Ba3GeO5 (No. 88); ML-DFT (r2SCAN); ion-clamped dielectric constant: 3.64
CoTa3P6O24 (No. 1); ML-r2SCAN+U and HSE06; ion-clamped dielectric constant: 3.11
GaOBr (No. 59); ML-hybrid DFT (HSE06); ion-clamped dielectric constant: 3.67
Sr8HfTi7O24 (strontium hafnium titanium oxide) (No. 107); ML-hybrid DFT (HSE06); ion-clamped dielectric constant: 4.81
LaTiTaO6 (P-1); ML-hybrid DFT (HSE06); ion-clamped dielectric constant: 4.20
SnSO4 (P-1); ML-r2SCAN and r2SCAN+rVV10; ion-clamped dielectric constant: 3.55
YScMoO6 (P-31c); ML-hybrid DFT (HSE06); ion-clamped dielectric constant: 4.63
V3OF11 (No. 4); ML-hybrid DFT (HSE06); ion-clamped dielectric constant: 2.59